Surrogate-model predictions for real and hypothetical materials:

We ran ML-r2SCAN meta-GGA on B<sub>2</sub>CrO<sub>6</sub> (Ibam, no. 72) (at T = 300 K) and found that its lattice thermal conductivity (c) is 4 W/(m K). We ran ML-r2SCAN meta-GGA on BeCd<sub>4</sub>S<sub>5</sub> (I-4m2, no. 119) (at T = 300 K) and found that its lattice thermal conductivity (c) is 5 W/(m K). We ran ML-r2SCAN+U on MnPdZnF<sub>6</sub> (P-31c, no. 163) (at T = 300 K) and found that its lattice thermal conductivity (c) is 4 W/(m K). We ran ML-r2SCAN+rVV10 on Ba<sub>6</sub>OSe<sub>2</sub>S<sub>3</sub> (C2/m, no. 12) (at T = 300 K) and found that its lattice thermal conductivity (c) is 2.2 W/(m K). When Cr<sub>3</sub>Co<sub>2</sub>KS<sub>8</sub> (C2/m, no. 12) (at T = 300 K) is calculated with ML-r2SCAN meta-GGA, the lattice thermal conductivity (c) is 3.2 W/(m K). When Al2SiTe (I-42d) (at 300 K) is calculated with ML-r2SCAN+rVV10, the lattice thermal conductivity (c) is 16 W/(m K). When lanthanum vanadate (LaVO<sub>4</sub>) (I4<sub>1</sub>/amd, no. 141) (at T = 300 K) is calculated with ML-r2SCAN meta-GGA, the lattice thermal conductivity (c) is 10 W/(m K). When strontium hexafluorogermanate (SrGeF<sub>6</sub>) (R-3m, no. 166) (at T = 300 K) is calculated with ML-r2SCAN meta-GGA, the lattice thermal conductivity (c) is 1.9 W/(m K). We ran ML-r2SCAN meta-GGA on CoAgSiS<sub>4</sub> (Imma, no. 74) (at T = 300 K) and found that its lattice thermal conductivity (c) is 7 W/(m K). When AgFeSe2 (Ibam) (at 300 K) is calculated with ML-r2SCAN+rVV10, the lattice thermal conductivity (c) is 1.0 W/(m K). When Y<sub>2</sub>Al<sub>4</sub>CoO<sub>10</sub> (P2<sub>1</sub>/c, no. 14) (at T = 300 K) is calculated with ML-r2SCAN+U, the lattice thermal conductivity (c) is 4 W/(m K). We ran ML-r2SCAN meta-GGA on Mn<sub>2</sub>Sr<sub>4</sub>O<sub>9</sub> (P-3m1, no. 164) (at T = 300 K) and found that its lattice thermal conductivity (c) is 1.3 W/(m K). We ran ML-r2SCAN+U on K2FeU3O11 (R-3c) (at 300 K) and found that its lattice thermal conductivity (c) is 2.2 W/(m K). When Sr<sub>2</sub>TeSe (R3m, no. 160) (at T = 300 K) is calculated with ML-r2SCAN+rVV10, the lattice thermal conductivity (c) is 2.8 W/(m K). When aluminum vanadate (AlVO<sub>4</sub>) (C2/m, no. 12) (at T = 300 K) is calculated with ML-r2SCAN meta-GGA, the lattice thermal conductivity (c) is 11 W/(m K). When titanium(III) phosphate (TiPO<sub>4</sub>) (Cmcm, no. 63) (at T = 300 K) is calculated with ML-r2SCAN+U, the lattice thermal conductivity (c) is 16 W/(m K). We ran ML-r2SCAN meta-GGA on Ag<sub>2</sub>Ti<sub>4</sub>LaSbO<sub>12</sub> (P-1, no. 2) (at T = 300 K) and found that its lattice thermal conductivity (c) is 1.5 W/(m K). We ran ML-r2SCAN meta-GGA on PrLa3S6 (P21/m) (at 300 K) and found that its lattice thermal conductivity (c) is 2.6 W/(m K). We ran ML-r2SCAN meta-GGA on InFeZn<sub>2</sub>S<sub>4</sub> (P1, no. 1) (at T = 300 K) and found that its lattice thermal conductivity (c) is 10 W/(m K). We ran ML-r2SCAN+U on ErNi2ScO5 (#26) (evaluated at temperature T = 300 K) and found that its lattice thermal conductivity (c) is 4 W/(m K). We ran ML-r2SCAN+rVV10 on In2SiSe (I-42d) (at 300 K) and found that its lattice thermal conductivity (c) is 7 W/(m K). We ran ML-r2SCAN+rVV10 on Hg<sub>3</sub>InMg<sub>3</sub>RbTe<sub>7</sub> (Cc, no. 9) (at T = 300 K) and found that its lattice thermal conductivity (c) is 0.31 W/(m K). We ran ML-r2SCAN meta-GGA on AlZrYF<sub>8</sub> (P6<sub>3</sub>/mmc, no. 194) (at T = 300 K) and found that its lattice thermal conductivity (c) is 3.1 W/(m K). When Hf<sub>3</sub>ZrSr<sub>4</sub>O<sub>12</sub> (I4mm, no. 107) (at T = 300 K) is calculated with ML-r2SCAN meta-GGA, the lattice thermal conductivity (c) is 1.9 W/(m K). We ran ML-r2SCAN meta-GGA on Bi<sub>4</sub>Al<sub>6</sub>Sr<sub>3</sub>Ba<sub>2</sub>O<sub>20</sub> (Pm, no. 6) (at T = 300 K) and found that its lattice thermal conductivity (c) is 1.9 W/(m K). When Bi<sub>2</sub>MnMgO<sub>6</sub> (C2/c, no. 15) (at T = 300 K) is calculated with ML-r2SCAN+U, the lattice thermal conductivity (c) is 2.8 W/(m K). When CrVO<sub>4</sub> (P2<sub>1</sub>/c, no. 14) (at T = 300 K) is calculated with ML-r2SCAN+U, the lattice thermal conductivity (c) is 15 W/(m K). We ran ML-r2SCAN meta-GGA on Al<sub>2</sub>Hf<sub>2</sub>Nd<sub>2</sub>Na<sub>2</sub>O<sub>11</sub> (P-1, no. 2) (at T = 300 K) and found that its lattice thermal conductivity (c) is 2.9 W/(m K). We ran ML-r2SCAN meta-GGA on OsCoCa<sub>2</sub>O<sub>6</sub> (P2<sub>1</sub>/c, no. 14) (at T = 300 K) and found that its lattice thermal conductivity (c) is 6 W/(m K). We ran ML-r2SCAN+rVV10 on La<sub>2</sub>CaO<sub>4</sub> (R3m, no. 160) (at T = 300 K) and found that its lattice thermal conductivity (c) is 2.6 W/(m K). When La<sub>3</sub>SbN<sub>2</sub> (Pmmn, no. 59) (at T = 300 K) is calculated with ML-r2SCAN meta-GGA, the lattice thermal conductivity (c) is 2.4 W/(m K). When AlF<sub>4</sub> (Fdd2, no. 43) (at T = 300 K) is calculated with ML-r2SCAN meta-GGA, the lattice thermal conductivity (c) is 2.1 W/(m K).